Surrogate-model predictions

a film of SnS(100) on Li3Sb(111) was studied in surrogate r2SCAN+rVV10, where its W_sep equals 0.58 J/m^2. Within surrogate r2SCAN+rVV10, a film of TiAl3(001) on MgAu(100) is found to have a W_sep of 2.7 J/m^2.